Estimates, from a fitted model

# ML-estimated tensile modulus [GPa]; ML-estimated Debye temperature [K]; ML-estimated total thermal conductivity [W/(cm K)]; ML-estimated shear modulus G [gigapascals]; ML-estimated highest phonon frequency ω_max [cm⁻¹]
SrH₂O₂ = 48 337 0.08 19.6 3942
Nb₄TiOB₄ = 460 698 0.48 189 726
TaSNb = 200 321 0.067 77 390
Yb₂Er₂Sc₂Si₆O₂₁ = 200 535 0.041 70 1080
Ti₀.₂₈Nb₀.₇₂C = 500 829 0.43 209 653
Ta0.7Cr0.3N = 450 518 0.18 182 653
TaNb₄TiN₄ = 400 539 0.28 160 618
Fe₆V₇ = 200 465 0.20 81 294
IrMn₂S = 160 288 0.055 61 350
V0.54W0.46 = 200 344 0.70 77 297
TaCuRuW2O9 = 170 395 0.021 66 904
Sc₀.₃₇Cr₂.₆₃ = 210 512 0.31 83 371
Fe₁.₁₃Mn₁.₈₇ = 200 436 0.12 78 311
Ni₆C₇ = 230 535 0.23 89 1035
Cs0.95K0.05O1.87 = 17 139 0.009 6.2 1138
Nb₇CeO₁₉ = 150 436 0.019 54 933
Ti₀.₇V₀.₃C = 480 904 0.27 200 699
Ru₀.₄₂Au₀.₅₈ = 170 245 0.29 61 206
Pd5SiB2 = 150 295 0.22 54 634
YbMo₄.₈Sc₁.₂S₈ = 120 336 0.026 48.9 427
Zr2S7 = 61 293 0.055 24.8 531
Tm₀.₅₁W₄.₄₉Si₄ = 340 459 0.13 138 483
Ti₀.₆₆Ta₀.₂₉₇Hf₀.₀₃₃Nb₀.₀₁C = 490 727 0.27 208 720
Ru₂LuSr₃O₉ = 150 405 0.021 57 754
Zr₀.₆₅Sc₀.₃₅O₁.₉₂₅₉ = 240 607 0.045 93 771
KSn4 = 30 165 0.16 11.2 158
Mn₀.₈Pt₀.₂GePd = 90 238 0.076 33.8 254
H₃LuO₃ = 90 392 0.031 36.2 3777
TlSeF₅ = 18 154 0.0053 7.1 605
hexagonal Mn₀.₅₇Fe₂.₄₃Sn (P6₃/mmc) = 140 315 0.063 52 284
InH5.98F0.02Cl3O3 = 22 245 0.014 8.9 3006
Pt₀.₈Rh₀.₂ = 200 258 0.54 75 194